Estimates only: a machine-learned model predicted what each named method would give, and no value below is a calculation or measurement. Some random noise has been added.

With ML-predicted r2SCAN+rVV10, the relaxed separation energy per unit area for a layer of Rh(111) on a substrate of MoN(10-11) (δ-MoN structure) with 10.9 atoms of S per square nanometre sandwiched between them (remark: this method has passed no lab check, and failed one on pairs that react) is 2.42 J/m2.
ML-predicted r2SCAN | the Ce(111)/Sr-ended SrHfO3(101) (orthorhombic perovskite structure) interface after the addition of C at 3/4 monolayer coverage (remark: not checked against measurements) | separation energy per unit area (after relaxation, impurity kept on the side that minimizes the energy) | 1.19 J/m2
For a system consisting of the Co(0001)/SrO-ended SrTiO3(001) (cubic perovskite structure) junction incorporating 0.13 ML of H (remark: not checked against measurements), the ML-predicted r2SCAN work of separation is 0.72 J/m².
System: the TiN(001)/La-ended La2SiO5(010) (X1 oxyorthosilicate structure) boundary decorated with 2/3 ML of H (remark: this method failed a lab check: a work of adhesion's change between two substrates); functional: ML-predicted r2SCAN+rVV10; film-substrate work of separation (including relaxation, with the impurity remaining on the surface where it is more stable): about 0.9 J/m².
Within the ML-predicted r2SCAN+rVV10 approximation, the relaxed film-substrate work of separation for an interface holding an amount of P equivalent to 2/3 ML between Ni(001) and baddeleyite-type HfO2(001) (remark: this method failed a lab check: a work of adhesion's change between two substrates) takes the value 0.8 J/m².
The ML-predicted r2SCAN+rVV10 functional places the separation energy per unit area (after relaxation, impurity kept on the side that minimizes the energy) for Mo(110) bonded to W2C(111) (ζ-Fe2N structure) with N at 0.86 monolayer coverage in between (remark: this method has passed no lab check, and failed one on pairs that react) at 3.8 J/m2.
For W(110) on IrO2(100) (rutile structure) with N at a dose of 1.3e15 cm^-2 between them (remark: this method has passed no lab check, and failed one on pairs that react), we find the ML-predicted r2SCAN+rVV10 film-substrate work of separation (including relaxation, with the impurity remaining on the surface where it is more stable) to be about 3.17 J/m2.
